These calculated values have been blurred a little, so none is exact

monoclinic HfO2 (P21/c), 1NN complex of one Sr atom in place of a host Hf atom with a single Ti atom replacing Hf by approximate HSE06 → binding energy (positive if they attract) (Sr_Hf(-2) + Ti_Hf(-1) → Sr_Hf–Ti_Hf(-3)) -0.09 eV